Neural-network predictions for real and hypothetical materials (not calculations)

| compound | space group | functional | predicted least direct gap with spin-orbit coupling [eV] |
|---|---|---|---|
| Sr₃Ba₃Sb₂N₂ | R3̄ | ML-HSE | 1.22 |
| LiLaI4 | P2/m | ML-HSE | 2.96 |
| Ga₂PoSe₄ | I4/m | ML-HSE | 2.22 |
| Mn2BeCdTe2S2 | P2 | ML-r2SCAN+rVV10 | 1.52 |
| CuTlF₅ | Immm | ML-HSE | 3.27 |
| Sr₃Ba₃Te₄C₂S₂₀ | R3 | ML-HSE | 2.29 |
| Bi₄Ca₃Ba₂ | P2₁/c | ML-r2SCAN+rVV10 | 0.22 |
| TlFeO₉S₂ | P2₁2₁2₁ | ML-HSE | 3.24 |
| CaRbBr₃ | Cmcm | ML-r2SCAN+rVV10 | 4.96 |
| TeO₃ | Cmcm | ML-r2SCAN+rVV10 | 1.65 |
| ReRb₃O₅ | P2₁/c | ML-r²SCAN | 3.06 |
| LiI2 | I4/mmm | ML-HSE | 1.69 |
| TiTl₂TeO₆ | R3 | ML-HSE | 2.87 |
| CsTlPb2Br6 | R3 | ML-r2SCAN+rVV10 | 1.65 |
| CaRb₃I₅ | P2₁2₁2₁ | ML-r2SCAN+rVV10 | 4.13 |
| Li₃GeSb₃Te₇ | R3m | ML-HSE | 0.72 |
| Ca2Sn3O8 | C2/m | ML-HSE | 4.52 |
| CdPd₂GeS₄ | Pmn2₁ | ML-HSE | 0.92 |
| MgScGaCl6 | P-31c | ML-HSE | 3.81 |
| C₆H₇IO₂S | P1̄ | ML-HSE | 3.78 |
| Lu3Cu3Bi4 | I-43d | ML-HSE | 0.52 |
| Ga₂RbCsI₈ | R3̄ | ML-r2SCAN+rVV10 | 2.98 |
| TiIn₂F₆ | P3̄m1 | ML-r2SCAN+rVV10 | 2.16 |
| As₃P₂Cl₂O₁₀F₃ | P4̄m2 | ML-HSE | 5.30 |